ML-r²SCAN predicts that Mn₃FePt₄ (space group Pbam) has a bulk elastic modulus of 183 GPa. ML-r²SCAN+rVV10 predicts that Na₃Al₂Ag₃S₆ (space group Pca2₁) has a directionally averaged lattice thermal conductivity κ_l at 300 K for a monoisotopic composition (Peierls–Boltzmann equation, r2SCAN) of 0.4 W/m-K. ML-r²SCAN predicts that a-HfO₂ with a HfRe overlayer (remark: a learned potential made the glass) has an unrelaxed W_sep of 3.9 J/m^2. ML-r²SCAN+rVV10 predicts that C₁₃H₁₃Mo₅I (space group Cc) has an electron effective mass m* of 6 m0. ML-r²SCAN+rVV10 predicts that a-Ge₁₁As₉S₈₀ (remark: a learned potential made the glass) has a density of 2.4 g/cm3. ML-r²SCAN+rVV10 gives orthorhombic TiGe₂(111) with a trigonal PtSe₂(0001) overlayer (remark: this method failed a lab check) an interface separation energy of 0.5 J/m^2. ML-r²SCAN+rVV10 gives amorphous Sb11Ge14Se75 (remark: a learned potential made the glass) a ΔE_form of -0.1 eV per atom. ML-HSE gives CaSTeSe (space group R3m) a predicted electronic band gap of 0.9 eV. ML-r²SCAN with HSE06's shift predicts that amorphous Te19Sb8Se73 (remark: a learned potential made the glass; this method failed a lab check) has a predicted band gap energy by the Tauc method of 1.0 eV. ML-RPBE predicts that the (001) surface plane of KCaRhH₆ (space group P1̄) has a RPBE E_ad(OOH) of 4.2 eV. ML-HSE gives trirutile-type MgTa₂O₆ an electronic part of the relative permittivity (ε_el) of 4.3. ML-r²SCAN+rVV10 with HSE06 band edges predicts that a tantalum-on-molybdenum substitution in MoTe₂ (space group P6₃/mmc) (in the growth limit that most favours this defect) (remark: further charges may be stable) has a formation energy ΔE_f with the Fermi level at the center of the bandgap of -0.1 eV. ML-r²SCAN predicts that SrMgO₄ (space group P2/c) has a bulk elastic modulus of 96 GPa. ML-r²SCAN predicts that amorphous 74.3Al₂O₃·16.5SiO₂·9.2La₂O₃ (remark: a learned potential made the glass) has an energy of formation per atom of -3.2 eV per atom. ML-r²SCAN predicts that ZnGe₂Sb₃ (space group Cc) has a plasma frequency of 2.8 eV. ML-r²SCAN predicts that ScGa₃S₆ (space group I4₁22) (remark: without LO-TO splitting) has a highest Γ-point phonon frequency of 412 1/cm. ML-r²SCAN+U+rVV10 predicts that HgFe₂I₆F₂ (space group P3̄) has an electron effective mass m* of 3 m0. ML-r²SCAN gives the (011̄5) surface plane of Y₄Sn (space group R3̄m) a work function φ of 3.3 eV. ML-HSE predicts that a-Si₀.₄₃La₀.₃Y₀.₂₇O₀.₉₃N₀.₅₂₃ (remark: a learned potential made the glass) has a predicted E_g (with band tails) of 4.0 eV. ML-r²SCAN gives La5ZnMn5 (space group P-6m2) a plasma frequency of 1.7 eV. ML-r²SCAN with HSE06's shift gives amorphous 68.1In₂O₃·20.2WO₃·11.8ZrO₂ (remark: a learned potential made the glass; this method failed a lab check) a predicted band gap energy by the Tauc method of 3.0 eV. ML-r²SCAN gives ScCuMgS₄ (space group Imma) a plasma frequency of 1.9 eV. ML-r²SCAN predicts that the (110) surface plane of Y₂Au₃Si₂ (space group C2/m) has a surface energy of 1.2 J/m^2. ML-r²SCAN+rVV10 with HSE06 band edges predicts that orthorhombic PtGe(001)/orthorhombic LaOS(201) (remark: this method failed a lab check) has a barrier height Φ_Bn of 1.5 eV. ML-r²SCAN predicts that Ge and Cu on each other's sites in Li₆Cu₂ZnGe₃ (space group Imm2) (charge: 0) has a formation energy of a close antisite pair of 0.8 eV. ML-r²SCAN gives the (001) surface plane of CdGeAs₂ (space group I4̄2d) a surface energy of 0.7 J/m^2. ML-r²SCAN predicts that the (111) surface of Ca4As4IrAuO18 (space group Fd-3m) has a work function φ of 5.8 eV. ML-r²SCAN gives Lu on O-terminated diamond(001) an areal energy density of the interface of -7.1 J/m^2. ML-r²SCAN with HSE06's shift predicts that amorphous 58.2GeO₂·24.8Y₂O₃·17Nb₂O₅ (remark: a learned potential made the glass; this method failed a lab check) has a predicted band gap energy by the Tauc method of 4.6 eV. ML-r²SCAN predicts that HfCoZn (space group I4mm) has a bulk elastic modulus of 140 GPa. ML-r²SCAN+rVV10 gives RbLiUTe₃ (space group Cmcm) an electron effective mass m* of 5 m0. ML-r²SCAN predicts that CrRh₂B₆ (space group Immm) has a predicted electronic band gap of 0.0 eV.